Machine-learning estimates, not calculations

1. zinc blende GaAs, sulfur–carbon defect pair (S_{As}–Cᵢ): estimated DFT-HSE06 binding energy (positive if they attract) (S_As(+1) + C_i(-1) + e⁻ → S_As–C_i(-1)) 1.02 eV
2. wurtzite AlN (P6₃mc), gallium–lithium defect pair (Ga_{Al}–Liᵢ): ML-predicted DFT-HSE06 binding energy (positive if they attract) (Ga_Al(0) + Li_i(+1) → Ga_Al–Li_i(+1)) 0.08 eV
3. A-type La₂O₃, potassium–copper defect pair (K_{La}–Cuᵢ): ML-estimated DFT-HSE06 binding energy (positive if they attract) (K_La(0) + Cu_i(+2) → K_La–Cu_i(+2)) 0.37 eV
4. diamond cubic Si (Fd3̄m), copper–sodium defect pair (Cuᵢ–Naᵢ): ML-estimated DFT-HSE06 binding energy (positive if they attract) (Cu_i(0) + Na_i(+1) + e⁻ → Cu_i–Na_i(0)) 0.37 eV